{"formula": "B2Ge2O7", "sg": "Fd-3m", "case": "germanium vacancy (V_Ge) diffusion, ion charge: 3, path: the easiest", "xc": "ML-r2SCAN+U on a learned potential's paths", "migration barrier [eV]": 2.4}
{"formula": "CaO2", "sg": "Pa-3", "case": "calcium vacancy (V_Ca) diffusion, ion charge: 2, path: the easiest", "xc": "ML-r2SCAN on a learned potential's paths", "migration barrier [eV]": 1.3}